In₀.₃₇₅Ga₀.₆₂₅As₀.₃₁₂₅P₀.₆₈₇₅/InGaAs (43.75% In) interface on GaAs₀.₇₅Sb₀.₂₅(001); ML-HSE06 with spin–orbit coupling (remark: this method failed a lab check); valence-band edge of In₀.₃₇₅Ga₀.₆₂₅As₀.₃₁₂₅P₀.₆₈₇₅ above that of In₀.₄₃₇₅Ga₀.₅₆₂₅As -0.27 eV
AlAsP (75% P)/In₀.₄₃₇₅Al₀.₃₇₅Ga₀.₁₈₇₅P interface on Ge(110); ML-HSE06 with spin–orbit coupling (remark: this method failed a lab check); valence-band edge of AlAs₀.₂₅P₀.₇₅ above that of In₀.₄₃₇₅Al₀.₃₇₅Ga₀.₁₈₇₅P -0.11 eV
AlAs/Al0.3125Ga0.6875As on GaAs(001); ML-HSE06 with spin–orbit coupling (remark: this method failed a lab check); valence-band edge of AlAs above that of Al₀.₃₁₂₅Ga₀.₆₈₇₅As -0.41 eV
InAlP (56.25% In)/GaAsP (50% P) interface on GaAs(001); ML-HSE06 with spin–orbit coupling (remark: this method failed a lab check); valence-band edge of In₀.₅₆₂₅Al₀.₄₃₇₅P above that of GaAs₀.₅P₀.₅ -0.54 eV